| compound | symmetry | theory | ω_p,min [eV] |
|---|---|---|---|
| rhombohedral Sc2SiS | R-3m, #166 | ML-r2SCAN+rVV10 | 2.8 |
| orthorhombic Fe3Pt | Pnma, #62 | ML-r2SCAN meta-GGA | 4.8 |